Estimates, from a fitted model

For each compound: ML-estimated modulus of compression [GPa]; ML-estimated enthalpy of formation ΔH_f [eV/atom]; ML-estimated melting temperature T_m [K]; ML-estimated elastic modulus E [GPa]
Ca<sub>2</sub>CuGe<sub>2</sub>O<sub>7</sub> is 90 -2.33 1600 74
Mg<sub>0.46</sub>Mn<sub>0.54</sub>O is 160 -2.55 2200 210
SiBi (Fm-3m, No. 225) is 54 0.09 750 62
CsScO2 is 68 -2.98 1800 90
KORb is 30 -1.24 900 29
Y<sub>2</sub>Mn<sub>3</sub>Cr<sub>2</sub>Si<sub>2</sub>O<sub>15</sub> is 150 -2.84 1800 200
Li(PH<sub>3</sub>)Cl is 14 -0.61 440 24
YCo<sub>2</sub>B<sub>2</sub>C is 190 -0.49 1900 210
PrTeCl<sub>7</sub> is 16 -1.53 620 20
Pd<sub>0.8</sub>Co<sub>0.2</sub> is 180 -0.03 1600 170
LuGdO3 is 150 -3.84 2600 200
Al<sub>7</sub>Fe<sub>3</sub> is 130 -0.26 1400 200
RhOF is 150 -1.30 1400 150
SiZn<sub>2</sub> (P6<sub>3</sub>/mmc, No. 194) is 77 -0.04 940 120
Pr<sub>3</sub>Tc<sub>3</sub>C<sub>5</sub>O<sub>18</sub> is 90 -2.14 1400 80
Hg0.95Be0.05S is 49 -0.28 970 40
B<sub>6</sub>Ru is 250 -0.19 2100 440
Ti<sub>2</sub>Al<sub>0.66</sub>Ga<sub>0.34</sub>C is 150 -0.77 2200 270
Cl2Mg(CO3)2 (R-3m) is 24 -1.13 520 36
EuGa6 is 55 -0.36 850 76
CaNiAsF is 78 -1.92 1400 90
Rb<sub>2</sub>Be<sub>0.15</sub>Mn<sub>0.85</sub>S<sub>2</sub> (Ibam, No. 72) is 25 -1.32 1100 28
Os3C is 400 0.08 2600 470
Zn<sub>3</sub>In<sub>4</sub>O<sub>9</sub> is 160 -1.85 2000 150
Ge<sub>4</sub>Ru<sub>5</sub> (P4<sub>1</sub>2<sub>1</sub>2, No. 92) is 190 -0.25 1600 200
K<sub>2</sub>ZrSe<sub>3</sub> is 22 -1.55 1200 32
Co<sub>0.37</sub>Zn<sub>0.37</sub>Fe<sub>0.18</sub>Mg<sub>0.08</sub>Al<sub>1.99</sub>O<sub>4</sub> is 210 -2.98 2000 260
GdCu<sub>0.99</sub>Pt<sub>0.01</sub> is 66 -0.19 1100 78
Ni<sub>2</sub>Mo<sub>3</sub>C<sub>0.7</sub>N<sub>0.3</sub> is 330 -0.15 1800 340
TlCl3 is 13 -0.82 440 16
In<sub>6</sub>S<sub>0.03</sub>Se<sub>6.97</sub> is 43 -0.58 1100 49
NdMnAsO0.97F0.03 is 74 -2.06 1800 100